crystal & symmetry & case & theory & remark & result \\
\hline
Sc$_2$CoIr & Fm$\bar{3}$m & - & ML-DFT-r2SCAN & - & heat of formation -0.75 eV atom⁻¹ \\
ThOTe(001)/Ge(110), fit 2 & - & - & ML-r2SCAN+rVV10 with HSE06 band edges & - & VBO (ThOTe − Ge) -0.75 eV \\
junction between LaAl$_{0.75}$Sc$_{0.25}$O$_3$ and Y$_{0.5}$Bi$_{0.5}$Sc$_{0.25}$Lu$_{0.75}$O$_3$ (substrate: NdGaO$_3$(001)) & - & - & an ML model of a dielectric-dependent hybrid + spin-orbit coupling & this method failed a lab check & CBO (Y$_{0.5}$Bi$_{0.5}$Sc$_{0.25}$Lu$_{0.75}$O$_3$ − LaAl$_{0.75}$Sc$_{0.25}$O$_3$) -0.75 eV \\
Zr$_2$Mn$_3$Mo$_2$ & R$\bar{3}$m & (0001) facet & ML-DFT-r2SCAN & - & electron work function 3.23 eV \\